Estimates for ideal, clean interfaces

Calculations on K(111) on top of WSi2(110) with ML-estimated r²SCAN+rVV10 yield a work of separation of 1.2 J/m². With ML-estimated r²SCAN+rVV10, we obtain for P-3m1 SnS2(0001) on Pm-3m RbHgF3(110) a work of separation of 0.2 J/m². With ML-estimated r²SCAN+rVV10, we obtain for Ti2O(0001) on top of Cr2AlC(0001) a work of separation of 5.9 J/m². With ML-estimated r²SCAN+rVV10, we obtain for Zr9S2(001) on top of MnGa(001) a work of separation of 3.4 J/m². With ML-estimated r²SCAN+rVV10, we obtain for Cu3Au(110) on top of Si(110) (remark: this method failed a lab check: work of separation) a work of separation of 2.8 J/m². With ML-estimated r²SCAN+rVV10, we obtain for Cu3TaS4(110) on top of Bi2SiO5(110) a work of separation of 1 J/m². With ML-estimated r²SCAN+rVV10, we obtain for PdCu3(111) on top of TiSi2(001) (Cmcm) a work of separation of 3.2 J/m². With ML-estimated r²SCAN+rVV10, we obtain for RbLuS2(10-14) on top of Ca2AsI(0001) a work of separation of 0.2 J/m². With ML-estimated r²SCAN+rVV10, we obtain for the Mg(0001)/Ta2B(101) interface (remark: this method has passed no lab check, and failed one on pairs that react) a work of separation of 2.6 J/m². With ML-estimated r²SCAN+rVV10, we obtain for Ti2O3(0001) on top of Ti2AlN(0001) a work of separation of 3.2 J/m². Calculations on P4132 Mo3Al2C(110) on I-42d CuInS2(110) with ML-estimated r²SCAN+rVV10 (remark: this method failed a lab check: work of separation) yield a work of separation of 2.1 J/m². Calculations on hexagonal NbN(10-10) on top of monoclinic MoO2(010) with ML-estimated r²SCAN+rVV10 yield a work of separation of 0.8 J/m².